A fitted model's guesses (not first-principles results)

Q: What does ML-r²SCAN give for Zr3HoF15 [R3m]?
A: The energy of zero-point lattice vibrations is 53.1 meV per atom.

Q: What does ML-r²SCAN+rVV10 give for KTbGeS4 [P21]?
A: The energy of zero-point lattice vibrations is 36.5 meV per atom.

Q: What does ML-r²SCAN give for VNbCaO6 [P-31c]?
A: The energy of zero-point lattice vibrations is 69.3 meV per atom.

Task: estimate the ML-r²SCAN result for AgBiTiS4 [Imma].
Answer: energy of zero-point lattice vibrations 32.9 meV per atom